La3Zn3In2 in Cmcm by ML-r2SCAN meta-GGA → stiffness matrix element C44 32 GPa